Estimated by a model fitted to DFT

1. LaBi(100)/BaSi<sub>2</sub>O<sub>5</sub>(100) stack: surrogate r²SCAN+rVV10 (remark: this method failed a lab check: work of separation) ideal work of separation (W<sub>sep</sub>) 0.6 J/m^2
2. Ni<sub>3</sub>Si(111)/Ta<sub>2</sub>Ni(110) stack: surrogate r²SCAN+rVV10 ideal work of separation (W<sub>sep</sub>) 5.4 J/m^2
3. Sr(0001)/SbI<sub>3</sub>(0001) stack: surrogate r²SCAN+rVV10 (remark: this method failed a lab check: work of separation) ideal work of separation (W<sub>sep</sub>) 1.7 J/m^2
4. Re(0001) on a Nb<sub>2</sub>C(01−11) substrate: surrogate r²SCAN+rVV10 (remark: this method has passed no lab check, and failed one on pairs that react) separation work 4.5 J/m^2
5. P42/mnm RuO2(101) on P63/mmc CuScO2(11-20): surrogate r²SCAN+rVV10 (remark: this method failed a lab check: work of separation) ideal work of separation (W<sub>sep</sub>) 1.1 J/m^2
6. P63/mmc AgCoO2(0001) on P2/c YTaO4(001): surrogate r²SCAN+rVV10 ideal work of separation (W<sub>sep</sub>) 1 J/m^2
7. Os(0001)/CrO<sub>2</sub>(110) stack: surrogate r²SCAN+rVV10 ideal work of separation (W<sub>sep</sub>) 1.8 J/m^2
8. SrTl(111)/TaSb<sub>2</sub>(10-1) stack: surrogate r²SCAN+rVV10 ideal work of separation (W<sub>sep</sub>) 1.5 J/m^2